Estimates from a network trained on simulations (not first-principles results).

At the ML-r²SCAN with HSE06 band edges level, the Nb3Ir/CdSe(0001) interface (remark: this method failed a lab check) shows an electron injection barrier of -0.5 eV.
According to ML-HSE06, Rb2LiSi3As [P213, cubic] has an estimated bandgap energy of 2.3 eV.
At the ML-r²SCAN level, ZrTiZnO4 [Cmm2] (remark: without LO-TO splitting) shows a highest phonon wavenumber at q = 0 (without LO–TO splitting) of 673 cm-1.
At the ML-HSE06 level, Mg3SiPN5 [P21] shows an estimated bandgap energy of 5.0 eV.
According to ML-r²SCANh, RbScSe2 [R-3m] has a ΔHf of -1.9 eV atom⁻¹.
According to ML-PBEsol, Mn4Hg [I4/m, tetragonal] has a bulk resistivity at room temperature of 47 micro-ohm cm.
According to an ML model of the study of a defect (r²SCAN, against HSE06's band edges), vanadium on the boron site in SrB4S7 [Cc, monoclinic] (remark: further charges may be stable) has a defect formation energy E_f (EF at midgap, most favorable chemical potentials) of 1.5 eV.
According to ML-r²SCAN+rVV10, Be2HgTe3 [Cc, monoclinic] has a static dielectric constant ε0 of 12.